According to ML-PBEsol, orthorhombic YGe (yttrium germanide) in Cmcm has a bulk modulus of 88 GPa.
At the ML-r²SCAN and r²SCAN+rVV10 level, triclinic AcEuNpF12 (actinium europium neptunium fluoride) in P1 shows an ε_inf of 2.7.
At the ML-r2SCAN level, monoclinic intermetallic Gd2Pd3Ga2 in C2/m shows a plasma frequency ωp of 3.5 eV.
According to ML-HSE06, a monoclinic AlAs2H2Na3O9(001) slab in C2/m (from the bulk band edges) has an ionisation energy of 7.4 eV.
At the ML-r2SCAN level, amorphous Al64Si36 oxynitride with 25% N (remark: a learned potential made the glass) shows a predicted band gap including tail states of 3.5 eV.
According to ML-r2SCAN, cubic Cu8GaRu4Te3 in Fm-3m has a predicted electronic band gap of 0.0 eV.
According to ML-r2SCAN, V5Ga2Fe2BRh2 in P-4m2 has a bulk modulus of 186 GPa.
At the ML-r2SCAN level, a dilute solid solution of silver in hexagonal Zr (zirconium) in P6/mmm shows a dissolution energy from the elemental solute of 0.3 eV.
According to ML-r2SCAN, amorphous SiO2/HfO2 with a mixed-oxide dipole layer (50% Ca, 50% In) (remark: a learned potential made the glass; this method failed a lab check; the HfO2 is largely crystalline) has a ΔVth of -0.58 V.
According to ML-r²SCAN+U+rVV10, NiV2S4 in P-3m1 has a predicted electronic band gap of 0.1 eV.
According to ML-r2SCAN, Mg3RuIr2Pt3 in P-62m has a predicted electronic band gap of 0.0 eV.
At the ML-r²SCAN with HSE06 band edges level, substitutional Li on the Be site (Li_Be) in tetragonal ZnBeSe2 (zinc beryllium selenide) in I-42d (remark: further charges may be stable) shows an acceptor ionization energy (0/-1) of 0.2 eV.
At the ML-r²SCAN with HSE06's shift level, amorphous Te33Si34Se33 (remark: a learned potential made the glass; this method failed a lab check) shows a predicted band gap energy by the Tauc method of 1.6 eV.
At the ML-r²SCAN+U level, tetragonal MgCoGaO4 (magnesium cobalt gallium oxide) in P4_122 shows a hole effective mass mp* of 6 m0.
According to ML-r²SCAN+rVV10, monoclinic At3Ba5Bi3P2Pb in Pm has a hole effective mass mp* of 0.5 m0.
According to ML-r2SCAN, cubic AcAl4O15P3 in Pn-3 has a ΔEf of -3.0 eV atom⁻¹.
According to ML-r²SCAN+rVV10, trigonal O2P4Ru6Ti3V3 in P-3m1 has a predicted electronic band gap of 0.0 eV.
According to ML-r²SCAN+rVV10, a stack of two Li2WS4 monolayers (remark: this method failed a lab check) has a work of adhesion of 0.18 J/m².
At the ML-r2SCAN level, hexagonal Zr4PbC3 (zirconium lead carbide) in P6_3/mmc shows a plasma frequency ωp of 4.1 eV.
At the ML-PBEsol level, the (210) surface of tetragonal Bi3Si2 (bismuth silicide) in P4/mbm shows an E_surf of 0.4 J/m².
At the ML-r2SCAN level, orthorhombic YGaTlGe (yttrium gallium thallium germanide) in Pmmm shows a ΔEf of -0.4 eV atom⁻¹.
According to ML-r2SCAN, monoclinic Cu2GeHgS3Se in Cm (remark: without LO-TO splitting) has a maximum zone-center phonon frequency (no LO-TO splitting) of 363 cm⁻¹.
According to ML-r²SCAN with HSE06 band edges, N on the Ga site (N_Ga) in monoclinic Al3GaN4 (aluminum gallium nitride) in Cm (remark: further charges may be stable) has an ε(+1/0) − Ev of 2.2 eV.
According to ML-r2SCAN, the (10-17) surface of Sc5N in R-3m has a work function φ of 3.3 eV.